- amorphous In₀.₇₂Ti₀.₂₁Sn₀.₀₇Ox: ML-r2SCAN+rVV10 (remark: a learned potential made the glass) average nearest-neighbor bond length 2.113 Å
- amorphous ZrAlTiOx (Zr:Al:Ti = 78:16:6): ML-r2SCAN+rVV10 (remark: a learned potential made the glass) average nearest-neighbor bond length 2.085 Å
- amorphous Ba₀.₃₆Zn₀.₂₅Hf₀.₂₂Si₀.₁₇Ox: ML-r2SCAN+rVV10 (remark: a learned potential made the glass) average nearest-neighbor bond length 2.327 Å
- amorphous GeBiOx (Ge:Bi = 82:18): ML-r2SCAN+rVV10 (remark: a learned potential made the glass) average nearest-neighbor bond length 1.866 Å
- amorphous Ta₀.₅₉Ti₀.₂₆Bi₀.₁₅Ox: ML-r2SCAN+rVV10 (remark: a learned potential made the glass) average nearest-neighbor bond length 2.015 Å
- amorphous Al15S70Te15: ML-r2SCAN+rVV10 (remark: a learned potential made the glass) average nearest-neighbor bond length 2.259 Å
- amorphous As–Te–Se (9 at.% As, 67 at.% Te and 24 at.% Se): ML-r2SCAN+rVV10 (remark: a learned potential made the glass) average nearest-neighbor bond length 2.698 Å
- amorphous Zr–Se–S (33 at.% Zr, 46 at.% Se and 21 at.% S): ML-r2SCAN+rVV10 (remark: a learned potential made the glass) average nearest-neighbor bond length 2.518 Å
- amorphous Sn44Mg29In27 oxide: ML-r2SCAN+rVV10 (remark: a learned potential made the glass) average nearest-neighbor bond length 2.085 Å
- amorphous Al₀.₃₈Hf₀.₃₄Ti₀.₂₈Ox: ML-r2SCAN+rVV10 (remark: a learned potential made the glass) average nearest-neighbor bond length 1.968 Å
- amorphous Al55Nb32Ni13 oxide: ML-r2SCAN+rVV10 (remark: a learned potential made the glass) average nearest-neighbor bond length 1.899 Å
- amorphous Al-Si-O-N (cation ratio Al:Si = 57:43, N/(N+O) = 0.18): ML-r2SCAN+rVV10 (remark: a learned potential made the glass) average nearest-neighbor bond length 1.755 Å
- amorphous Al-Si-W-O-N (cation ratio Al:Si:W = 44:40:16, N/(N+O) = 0.3): ML-r2SCAN+rVV10 (remark: a learned potential made the glass) average nearest-neighbor bond length 1.808 Å
- amorphous LaTeOx (La:Te = 80:20): ML-r2SCAN+rVV10 (remark: a learned potential made the glass) average nearest-neighbor bond length 2.399 Å
- amorphous Si₀.₃₂Sn₀.₃₁Zn₀.₂₂Hf₀.₁₅Ox: ML-r2SCAN+rVV10 (remark: a learned potential made the glass) average nearest-neighbor bond length 1.941 Å
- amorphous Ti–Ni (83 at.% Ti and 17 at.% Ni, 2.246 g/cm3): ML-r2SCAN+rVV10 (remark: a learned potential made the glass) average nearest-neighbor bond length 2.579 Å
- amorphous In–Ge–As–Se (13 at.% In, 8 at.% Ge, 25 at.% As and 54 at.% Se): ML-r2SCAN+rVV10 (remark: a learned potential made the glass) average nearest-neighbor bond length 2.531 Å
- amorphous Y₀.₄₁B₀.₃Si₀.₂₉Ox: ML-r2SCAN+rVV10 (remark: a learned potential made the glass) average nearest-neighbor bond length 1.975 Å
- amorphous As–P–Se (10 at.% As, 5 at.% P and 85 at.% Se): ML-r2SCAN+rVV10 (remark: a learned potential made the glass) average nearest-neighbor bond length 2.364 Å
- amorphous Ge–As–Se–S (20 at.% Ge, 21 at.% As, 43 at.% Se and 16 at.% S): ML-r2SCAN+rVV10 (remark: a learned potential made the glass) average nearest-neighbor bond length 2.375 Å
- amorphous Ca71Al29 oxide: ML-r2SCAN+rVV10 (remark: a learned potential made the glass) average nearest-neighbor bond length 2.267 Å
- amorphous Si-Ta-Al-O-N (cation ratio Si:Ta:Al = 61:29:10, N/(N+O) = 0.85): ML-r2SCAN+rVV10 (remark: a learned potential made the glass) average nearest-neighbor bond length 1.877 Å
- amorphous Ni41B59: ML-DFT (r2SCAN) (remark: a learned potential made the glass) average nearest-neighbor bond length 2.181 Å
- amorphous In–Si–Te (4 at.% In, 19 at.% Si and 77 at.% Te): ML-r2SCAN+rVV10 (remark: a learned potential made the glass) average nearest-neighbor bond length 2.657 Å